These calculated values have been blurred a little, so none is exact.

With the approximate r²SCAN (Ansatz, relaxing) functional, the segregation energy per defect for a Σ3(111) twin boundary in Cu with Si occupying interstitial position 1 works out to 0.47 eV.
Note on Mo Σ5(310) GB + O_i (site 1, ×2 cell): segregation energy per defect with approximate HSE06 (VASP, on a learned potential's structure, coarse mesh) is about -2.71 eV.
When the Cu Σ5(210) GB with two C interstitials (sites 1 and 2) in a 2× supercell is treated with approximate r²SCAN (VASP, on a learned potential's structure, mesh ang: 24), the segregation energy per defect is about -1.60 eV.
The approximate r²SCAN (Ansatz, on a learned potential's structure, mesh ang: 32) data give the segregation energy per defect for a Σ17(410) grain boundary in Cu with O for its roomy atom as -1.04 eV.
In the case of a Σ3 twist (110) grain boundary in Mo with S for its tight atom, the segregation energy per defect from approximate r²SCAN (Ansatz, on a learned potential's structure, coarse mesh) is -0.66 eV.
For the W Σ3(112) grain boundary with Si substituted at the loose site, the approximate HSE06 (Ansatz, on a learned potential's structure, mesh ang: 24) segregation energy per defect is -0.2 eV.
Note that the approximate r2SCAN segregation energy per defect for a Σ5(310) grain boundary in Mo with C in hole 1 and C for its tight atom is about -1.86 eV.
